Surrogate-model predictions.

Task: estimate the ML-DFT-HSE06 result for Cd3CoS4 (P-43m).
Answer: electronic permittivity 5.40

Task: estimate the ML-DFT-r2SCAN result for AlSiO3 (P-31m) (remark: without LO-TO splitting).
Answer: highest zone-center phonon frequency 939 cm⁻¹